Output of a DFT surrogate (not calculations).

ML-DFT (r2SCAN) run on Sr3CaTa4BrO7F (space group P3) finished: estimated bandgap = 0.56 eV
ML-r2SCANh run on MgHgZn2O4 (space group P1) finished: estimated bandgap = 1.72 eV
ML-DFT (r2SCAN) run on Ta6Mn3Co2Mo7 (space group R3m) finished: estimated bandgap = 0.00 eV
ML-DFT (r2SCAN) run on Sc3WN5 (space group I-4m2) finished: estimated bandgap = 0.50 eV
ML-r2SCAN+rVV10 run on CaTiPbO6 (space group C222_1) finished: estimated bandgap = 1.27 eV
ML-r2SCAN+rVV10 run on CsH6I3 (space group P-1) finished: estimated bandgap = 4.27 eV
ML-rev-vdW-DF2 run on NaPdAsS2 (space group Pca2_1) finished: estimated bandgap = 0.94 eV
ML-DFT (r2SCAN) run on Nd2Th7Ir7Rh3 (space group P6_3mc) (remark: 4f levels left out) finished: estimated bandgap = 0.00 eV